{"formula": "Ag3NiNbO5", "sg": "P-1", "xc": "ML-r²SCAN+U", "hole mass [m_e]": 2.3}
{"formula": "Gd3GaS6", "sg": "Cmc21", "xc": "ML-r2SCAN", "hole mass [m_e]": 1.0}
{"formula": "Ba2LaSbS5", "sg": "Cmc21", "xc": "ML-r²SCAN+rVV10", "hole mass [m_e]": 0.8}
{"formula": "Tb7NiI12", "sg": "R-3", "xc": "ML-r²SCAN+rVV10", "hole mass [m_e]": 2.5}
{"formula": "BiCdO(TaO4)", "sg": "P-1", "xc": "ML-r²SCAN+U", "hole mass [m_e]": 3.0}
{"formula": "Bi2B15Se16S", "sg": "P63/mmc", "xc": "ML-HSE06 with spin-orbit coupling where it matters, averaged at 300 K", "mean hole mass in HSE06 [mₑ]": 0.8}
{"formula": "Na3Li(CO3)2", "sg": "C2/m", "xc": "ML-r2SCAN", "hole mass [m_e]": 4}
{"formula": "Sr16Sc4In8O39", "sg": "Cc", "xc": "ML-r²SCAN+U", "hole mass [m_e]": 7}
{"formula": "RaMnAs2O8", "sg": "P1", "xc": "ML-r²SCAN+U", "hole mass [m_e]": 8}
{"formula": "C13H9BCl3N", "sg": "P-1", "xc": "ML-r²SCAN+rVV10", "hole mass [m_e]": 7}
{"formula": "Na6ZnBr8", "sg": "R3m", "xc": "ML-r2SCAN", "hole mass [m_e]": 4}
{"formula": "LiTlTcBr6", "sg": "P-31c", "xc": "ML-r²SCAN+rVV10", "hole mass [m_e]": 1.2}
{"formula": "BiAuCl6", "sg": "P-1", "xc": "ML-r²SCAN+rVV10", "hole mass [m_e]": 3.2}
{"formula": "Ti6CCl12", "sg": "P1", "xc": "ML-r²SCAN+U+rVV10", "hole mass [m_e]": 13}
{"formula": "Ta2MoO8", "sg": "P1", "xc": "ML-r2SCAN", "hole mass [m_e]": 4}
{"formula": "AsSc2SbO8", "sg": "Cmmm", "xc": "ML-r2SCAN", "hole mass [m_e]": 1.9}